Machine-learning estimates, not calculations

{"formula": "P-3m1 Ba5Ta4O15(0001) on Cmcm SnSe(010)", "xc": "estimated r2SCAN+rVV10", "work of separation per unit area [J m⁻²]": 0.42}